Surrogate-model predictions

formula & space group & system & theory & remark & result \\
\hline
GaAs & F-43m & Fe migration by the interstitial mechanism, zinc-blende, charge 0 & surrogate r2SCAN & - & kinetic barrier to long-range diffusion 0.49 eV \\
monoclinic HfO2 & - & Be at an interstitial site as a nearest neighbour of the V_O defect & estimated HSE06 & shallow levels aren't counted & transition level above valence band (-1/-2) 5.34 eV \\
rutile GeO2 & P42/mnm & H at an interstitial site with a single Ca atom replacing Ge as its nearest neighbour & ML-HSE06 & shallow levels aren't counted & depth of the +1/0 level below the CBM 3.1 eV \\
silicon & - & nearest-neighbour configuration of the Y_Si substitutional defect and one Sb atom in place of a host Si atom & ML-estimated HSE06 & - & binding energy (Fermi level at mid-gap) 0.6 eV \\
SiGe & F-43m & Co interstitial in charge state +1, ordered zinc-blende & surrogate r2SCAN & - & diffusion barrier 0.6 eV \\
cubic Y2O3 & Ia-3 & first-neighbour pair formed by the Fe interstitial and the Mg-on-Y substitution & ML-predicted HSE06 & - & binding energy for Mg_Y(0) + Fe_i(+3) → Mg_Y–Fe_i(+3) 0.95 eV \\
wurtzite GaN & P63mc & 1NN complex of the N interstitial with an extra Li atom between lattice sites & ML-estimated HSE06 & shallow levels aren't counted & position of the +1/0 level above the VBM 1.72 eV \\
monoclinic ZrO2 & - & first-neighbour pair formed by a single Mn atom replacing Zr and one F atom in an interstitial position & ML-HSE06 & - & binding energy of the +2 complex 0.29 eV \\
hexagonal La2O3 & P-3m1 & Cd on La's site next to interstitial H & ML-estimated HSE06 & shallow levels aren't counted & thermodynamic -2/-4 level above the valence band 5.15 eV \\
zinc-blende InP & F-43m & Ti_In-H_i pair & estimated HSE06 & shallow levels aren't counted & location of ε(+2/+1) above the valence band edge 0.57 eV \\
2H-WSe2 & P63/mmc & P replacing a W atom beside a N_Se substitution & ML-predicted HSE06 & - & reaction energy gain for N_Se(0) + P_W(0) → N_Se–P_W(0) 0.37 eV \\
Si2N2O & - & +1 state of the B interstitial, orthorhombic & ML-estimated HSE06 & - & migration barrier 1.68 eV \\
β-Ga2O3 & - & complex of indium in place of one gallium atom and an extra, interstitial iron atom & ML-estimated HSE06 & - & binding energy (positive if they attract) (In_Ga(0) + Fe_i(+2) → In_Ga–Fe_i(+2)) -0.03 eV \\
α-Al2O3 & - & interstitial Be next to interstitial Cu & ML-HSE06 & - & complex binding energy, Be_i(0) + Cu_i(+1) → Be_i–Cu_i(+1) 0.97 eV \\
4H-SiC & - & substitutional Li on the Si site and substitutional I on the C site side by side & ML-predicted HSE06 & - & neutral-state association energy 7.47 eV \\
crystalline InGaZnO4, with Ga and Zn ordered in rows & - & As_int in charge state +5 & surrogate HSE06 & - & migration barrier 1.95 eV \\
Hf0.5Zr0.5O2 in hafnia's polar orthorhombic form, with Hf and Zr in alternate (001) planes & - & Ta_Hf-Ta_Hf complex & ML-predicted HSE06 & shallow levels aren't counted & -4/-6 thermodynamic level (from VBM) 5.55 eV \\
wurtzite AlN & - & nearest-neighbor pair of a vacancy on the nitrogen site and a nitrogen vacancy & ML-HSE06 & - & binding energy (positive if they attract) (v_N(+2) + v_N(+3) → v_N–v_N(+5)) -1.88 eV \\
bixbyite In2O3 & Ia-3 & Ca on In's site next to interstitial O & ML-HSE06 & shallow levels aren't counted & ε(+2/+1) above the valence band maximum 0.18 eV \\
GaSb & F-43m & vacancy-mediated Re_Ga (V_Ga partner), q = +2, zinc-blende & ML-estimated HSE06 & - & rate-limiting migration barrier 1.97 eV \\
germanium & - & -2 state of Nb substituting Ge and migrating via a Ge vacancy & ML-predicted r2SCAN & - & diffusion barrier 1.37 eV \\
rutile (TiO2) & - & In on Ti's site next to Sr on Ti's site & surrogate HSE06 & - & binding energy with pair and constituents neutral 0.31 eV \\
ZnTe & F-43m & Si_Te-V_Zn complex & ML-predicted HSE06 & shallow levels aren't counted & -2/-3 ionization level above the VBM 1.6 eV \\
wurtzite ZnO & - & first-neighbour pair formed by a single Li atom replacing Zn and substitutional Ta on the Zn site & ML-predicted HSE06 & - & E_B (neutral) 3.14 eV \\
zinc-blende CdTe & - & nearest-neighbor pair of the Te vacancy and F substituting for Te & estimated HSE06 & - & binding energy (positive if they attract) (F_Te(+1) + v_Te(+2) → F_Te–v_Te(+3)) -0.13 eV \\
β-Si3N4 & - & C in place of one Si atom next to a Zr_Si substitution & estimated HSE06 & shallow levels aren't counted & -3/-4 thermodynamic level (from VBM) 5.29 eV \\
zinc-blende ZnSe & - & nearest-neighbour pair of an interstitial H atom and interstitial Na & ML-HSE06 & - & fixed-charge binding energy for H_i(+1) + Na_i(+1) → H_i–Na_i(+2) -0.26 eV \\
2H-WS2 & - & Be on W's site next to interstitial Li & surrogate HSE06 & - & binding energy (positive if they attract) (between neutral defects) 2.12 eV \\